A fitted model's guesses (not calculations).

Task: estimate the ML-r²SCAN+rVV10 with HSE06 band edges result for Zn(0001) bonded to LaInO<sub>3</sub>(010).
Answer: electron barrier 1.53 eV

Q: What does ML-r²SCAN+rVV10 with HSE06 band edges give for Fe(110) bonded to KBr(001)?
A: The electron barrier is 1.86 eV.

Task: estimate the ML-r²SCAN+rVV10 with HSE06 band edges result for Ni(001) bonded to Na<sub>2</sub>O(110).
Answer: electron barrier 0.70 eV

Task: estimate the ML-r²SCAN+rVV10 with HSE06 band edges result for V(110) on AlN(10−10) (wurtzite structure).
Answer: electron barrier 2.60 eV

Task: estimate the ML-r²SCAN+rVV10 with HSE06 band edges result for Bi(0001) bonded to KBr(110).
Answer: electron barrier 2.74 eV

Q: What does ML-r²SCAN+rVV10 with HSE06 band edges give for Cd(0001) bonded to baddeleyite-type ZrO<sub>2</sub>(001)?
A: The electron barrier is 0.91 eV.

Q: What does ML-r²SCAN+rVV10 with HSE06 band edges give for Fe(110) bonded to CaMoO<sub>4</sub>(001)?
A: The electron barrier is 0.69 eV.

Task: estimate the ML-r²SCAN+rVV10 with HSE06 band edges result for Ba(110) bonded to YAlO<sub>3</sub>(010).
Answer: electron barrier 2.85 eV

Task: estimate the ML-r²SCAN+rVV10 with HSE06 band edges result for TiAl(101) bonded to BeAl<sub>2</sub>O<sub>4</sub>(101).
Answer: electron barrier 3.96 eV

Task: estimate the ML-r²SCAN+rVV10 with HSE06 band edges result for Sn(100) bonded to MgSiN<sub>2</sub>(010).
Answer: electron barrier 2.84 eV

Q: What does ML-r²SCAN+rVV10 with HSE06 band edges give for Sr(111) bonded to Li<sub>3</sub>PO<sub>4</sub>(010)?
A: The electron barrier is 2.39 eV.

Q: What does ML-r²SCAN+rVV10 with HSE06 band edges give for Ba(110) bonded to LiNbO<sub>3</sub>(11−20)?
A: The electron barrier is 0.42 eV.

Q: What does ML-r²SCAN+rVV10 with HSE06 band edges give for La(111) bonded to CaWO<sub>4</sub>(001)?
A: The electron barrier is 0.81 eV.

Q: What does ML-r²SCAN+rVV10 with HSE06 band edges give for Ag(111) bonded to CaTiO<sub>3</sub>(100)?
A: The electron barrier is 0.29 eV.

Q: What does ML-r²SCAN+rVV10 with HSE06 band edges give for Ru(0001) bonded to SnO<sub>2</sub>(100)?
A: The electron barrier is 0.06 eV.

Task: estimate the ML-r²SCAN+rVV10 with HSE06 band edges result for Sn(100) on LaAlO3(10−14) (rhombohedral perovskite structure).
Answer: electron barrier 1.38 eV

Task: estimate the ML-r²SCAN+rVV10 with HSE06 band edges result for TiAl(101) bonded to Nb<sub>2</sub>O<sub>5</sub>(100).
Answer: electron barrier 0.33 eV

Q: What does ML-r²SCAN+rVV10 with HSE06 band edges give for Cu(001) on YF3(001) (β-YF3 structure)?
A: The electron barrier is 4.21 eV.

Task: estimate the ML-r²SCAN+rVV10 with HSE06 band edges result for V(110) bonded to La-terminated La<sub>2</sub>SiO<sub>5</sub>(010).
Answer: electron barrier 1.72 eV

Q: What does ML-r²SCAN+rVV10 with HSE06 band edges give for Co(0001) on LiCl(110) (rock salt structure)?
A: The electron barrier is 3.67 eV.

Task: estimate the ML-r²SCAN+rVV10 with HSE06 band edges result for Pb(111) bonded to rutile-type TiO<sub>2</sub>(101).
Answer: electron barrier 0.39 eV

Task: estimate the ML-r²SCAN+rVV10 with HSE06 band edges result for Pd(111) bonded to BeAl<sub>2</sub>O<sub>4</sub>(101).
Answer: electron barrier 5.28 eV

Task: estimate the ML-r²SCAN+rVV10 with HSE06 band edges result for Ir(111) on PbF2(111) (fluorite structure).
Answer: electron barrier 2.92 eV

Q: What does ML-r²SCAN+rVV10 with HSE06 band edges give for Sb(0001) bonded to Sn-terminated SrSnO<sub>3</sub>(010)?
A: The electron barrier is 1.05 eV.